Estimates, from a fitted model

The room-temperature ML-estimated modulus of compression of P2N is 49.1 GPa.
Right, the ML-estimated modulus of compression of NiP2O6 is 64 GPa.
At ambient conditions the ML-estimated bulk modulus of Ga4Fe2O9 is 195 gigapascals.
In contrast, Cu3O (Pm-3m) has an ML-estimated bulk modulus of 111 GPa.
This thesis concerns TaSe4, which has an ML-estimated compression modulus of 49.4 GPa.
In AlTa2Sc2PrO11 the ML-estimated bulk modulus K is 164 GPa at room temperature.